Q: What does ML-r²SCAN on a learned potential's paths give for diffusion of interstitial tellurium in CsHo₃Te₅ [Pnma] (path: the easiest)?
A: The migration barrier is 0.33 eV.

Q: What does ML-r²SCAN+rVV10 on a learned potential's paths give for vacancy-mediated sulfur self-diffusion in Cd₄Te₂SeS [I4̄] (path: the easiest)?
A: The migration barrier is 1.39 eV.

Task: estimate the ML-r²SCAN on a learned potential's paths result for vacancy-mediated bismuth self-diffusion in Bi₂ScInO₆ [R3] (ion charge: 2, path: the easiest).
Answer: migration barrier 2.27 eV

Q: What does ML-r²SCAN on a learned potential's paths give for vacancy-mediated carbon self-diffusion in Hf₂C [P4₂/mnm] (path: the easiest)?
A: The migration barrier is 3.63 eV.

Q: What does ML-r²SCAN+U on a learned potential's paths give for vacancy-mediated oxygen self-diffusion in Sr₇Cu₈CoO₁₆ [P1] (ion charge: -2, path: the easiest)?
A: The migration barrier is 0.93 eV.

Q: What does ML-r²SCAN on a learned potential's paths give for vacancy-mediated nitrogen self-diffusion in MgGa₂GeN₄ [I4̄2m] (ion charge: -3, path: the easiest)?
A: The migration barrier is 1.82 eV.

Q: What does ML-r²SCAN on a learned potential's paths give for vacancy-mediated boron self-diffusion in La₅B₆ [Cmmm] (path: the easiest)?
A: The migration barrier is 1.70 eV.

Q: What does ML-r²SCAN+rVV10 on a learned potential's paths give for F migration by the vacancy mechanism in HgF2·H2O [P21/c] (charge: -1, path: the easiest)?
A: The migration barrier is 0.36 eV.

Q: What does ML-r²SCAN on a learned potential's paths give for Ag migration by the vacancy mechanism in Sr2La2Al3GaAg4 [Immm] (path: the easiest)?
A: The migration barrier is 0.83 eV.

Q: What does ML-r²SCAN+rVV10 on a learned potential's paths give for vacancy-mediated oxygen self-diffusion in SrBiMnFeO₆ [P2₁2₁2₁] (ion charge: -2, path: the easiest)?
A: The migration barrier is 0.67 eV.

Task: estimate the ML-r²SCAN on a learned potential's paths result for vacancy-mediated sulfur self-diffusion in LaSc₄Mn₅S₁₄ [C2/m] (path: the easiest).
Answer: migration barrier 0.99 eV

Task: estimate the ML-HSE06 on a learned potential's paths result for vacancy-mediated strontium self-diffusion in SrScO(BO₃) [Pnma] (ion charge: 2, path: the easiest).
Answer: migration barrier 1.82 eV

Task: estimate the ML-HSE06 on a learned potential's paths result for vacancy-mediated strontium self-diffusion in Sr₂MnHfO₆ [P2₁/c] (ion charge: 2, path: the easiest).
Answer: migration barrier 3.59 eV

Q: What does ML-HSE06 on a learned potential's paths give for diffusion of interstitial gadolinium in gadolinium sesquisulfide (Gd₂S₃) [Fddd] (ion charge: 3, path: the easiest)?
A: The migration barrier is 1.80 eV.

Task: estimate the ML-r²SCAN on a learned potential's paths result for diffusion of interstitial aluminum in MgZn₇In₈Al₈O₃₂ [Fmm2] (ion charge: 1, path: the easiest).
Answer: migration barrier 1.72 eV

Task: estimate the ML-HSE06 on a learned potential's paths result for vacancy-mediated germanium self-diffusion in GeTa₂O₆ [C2/c] (ion charge: 2, path: the easiest).
Answer: migration barrier 1.53 eV

Task: estimate the ML-r²SCAN on a learned potential's paths result for vacancy-mediated mercury self-diffusion in Zn₆InSi₁₀Hg₃As₁₉ [Cmcm] (ion charge: 2, path: the easiest).
Answer: migration barrier 1.17 eV

Task: estimate the ML-r²SCAN on a learned potential's paths result for vacancy-mediated beryllium self-diffusion in BeSi₂O₅ [P1̄] (ion charge: 2, path: the easiest).
Answer: migration barrier 1.99 eV

Task: estimate the ML-HSE06 on a learned potential's paths result for vacancy-mediated strontium self-diffusion in Sr₂SiS₄ [P2₁/m] (ion charge: 2, path: the easiest).
Answer: migration barrier 0.86 eV

Q: What does ML-r²SCAN on a learned potential's paths give for diffusion of interstitial germanium in Sc₆Ge₉PtRh₄Au₃ [P6₃/mmc] (path: the easiest)?
A: The migration barrier is 0.61 eV.

Q: What does ML-r²SCAN on a learned potential's paths give for vacancy-mediated silver self-diffusion in silver aluminum oxide (AgAlO₂) [R3̄m] (ion charge: 1, path: the easiest)?
A: The migration barrier is 0.64 eV.

Task: estimate the ML-r²SCAN+U on a learned potential's paths result for vacancy-mediated samarium self-diffusion in Sm₂Mn₂O₇ [Fd3̄m] (ion charge: 2, path: the easiest).
Answer: migration barrier 2.96 eV

Q: What does ML-r²SCAN on a learned potential's paths give for diffusion of interstitial indium in Sc₂AgIn₈ [P4/mmm] (path: the easiest)?
A: The migration barrier is 0.34 eV.

Q: What does ML-r²SCAN on a learned potential's paths give for vacancy-mediated sulfur self-diffusion in K₃Y₂ScS₆ [C2] (ion charge: -2, path: the easiest)?
A: The migration barrier is 1.43 eV.

Task: estimate the ML-r²SCAN on a learned potential's paths result for Sr migration by the vacancy mechanism in SrMnTaO5 [C2/c] (charge: 2, path: the easiest).
Answer: migration barrier 2.36 eV

Task: estimate the ML-r²SCAN on a learned potential's paths result for diffusion of interstitial sulfur in Sm₂MgS₄ [Fd3̄m] (path: the easiest).
Answer: migration barrier 0.58 eV

Q: What does ML-r²SCAN on a learned potential's paths give for Li migration by the vacancy mechanism in Li3TaO4 [C2/c] (charge: 1, path: the easiest)?
A: The migration barrier is 0.50 eV.

Q: What does ML-r²SCAN on a learned potential's paths give for vacancy-mediated magnesium self-diffusion in corundum-type Mg₄Nb₂O₉ (ion charge: 2, path: the easiest)?
A: The migration barrier is 1.19 eV.

Q: What does ML-r²SCAN on a learned potential's paths give for vacancy-mediated oxygen self-diffusion in Ca₃In₂O₆ [I4/mmm] (ion charge: -2, path: the easiest)?
A: The migration barrier is 0.41 eV.

Q: What does ML-HSE06 on a learned potential's paths give for Sr migration by the vacancy mechanism in SrBi2Cl4 [C2/m] (charge: 2, path: the easiest)?
A: The migration barrier is 0.88 eV.

Task: estimate the ML-r²SCAN+rVV10 on a learned potential's paths result for vacancy-mediated silver self-diffusion in MnAgAu₂ [I4̄m2] (path: the easiest).
Answer: migration barrier 0.67 eV

Task: estimate the ML-r²SCAN on a learned potential's paths result for vacancy-mediated aluminum self-diffusion in InAlSnO₄ [C2/m] (ion charge: 1, path: the easiest).
Answer: migration barrier 1.87 eV